Estimated by a model fitted to DFT

Within ML-estimated HSE06, O on C's site next to Sc on Si's site in 3C-SiC (F-43m) is found to have a pair binding energy for a Fermi level at the conduction band's bottom of 2.1 eV.
I on O's site next to Mg on Hf's site in monoclinic HfO2 was studied in surrogate HSE06, where its neutral complex dissociation energy equals 5.93 eV.